rhombohedral GaPdSrZn in R3m, No. 160; ML-r2SCAN; plasma frequency 5.41 eV
crystalline Zr3SbOs4/HfO2 gate stack; ML-r2SCAN (remark: a learned potential made the glass; this method failed a lab check); effective work function 3.86 eV
Pa-3 FeS2(100) on Pm-3m TlCl(100), fit 2; ML-r²SCAN+rVV10 with HSE06 band edges; valence offset (film less substrate) -0.48 eV
rhombohedral AsSbThY(11-20) slab in R3m, No. 160; ML-r²SCAN+rVV10; work function 3.56 eV
triclinic ordered In2.5Al0.5Sc2 in P-1, No. 2; ML-r2SCAN; formation energy -0.46 eV/atom
largely disordered CdPt on amorphous HfO2; ML-r2SCAN (remark: a learned potential made the glass); unrelaxed work of separation 1.41 J/m²
amorphous Ta15.6Nb11.3Si2O71.1; ML-r²SCAN+rVV10 (remark: a learned potential made the glass); formation energy -2.94 eV/atom
crystalline VN/HfSiO4 gate stack; ML-r2SCAN (remark: a learned potential made the glass; this method failed a lab check); effective work function 4.34 eV
film of Re (0001) on YAlO3 (010); ML-r²SCAN+rVV10 with HSE06 band edges; electron barrier 3.85 eV
orthorhombic InS6Sm3 in Pnnm, No. 58; ML-r2SCAN (remark: 4f levels left out); estimated band gap 1.23 eV
Mg0.0625Cd0.0625Zn0.875O/AlN on Al0.9375Ga0.0625N(0001); ML-HSE06 + spin-orbit coupling (remark: this method failed a lab check); hole barrier from the first layer into the second 0.84 eV
PbSe2 in C2/m, N on Se's site, in the growth that favours it most; ML-r²SCAN+rVV10 with HSE06 band edges (remark: further charges may be stable); formation energy with Fermi level in mid gap 3.42 eV